Machine-learning estimates, not calculations

- monoclinic HfO2 (P21/c), B_Hf-Be_Hf complex: ML-predicted HSE06 reaction energy gain for B_Hf(-1) + Be_Hf(-2) → B_Hf–Be_Hf(-3) 0.2 eV
- SiC, mobile interstitial Ti [0], 3C: ML-predicted r2SCAN migration barrier 2.13 eV
- wurtzite GaN (P63mc), Sn_Ga-Ni_i pair: ML-HSE06 binding energy evaluated at mid-gap -0.23 eV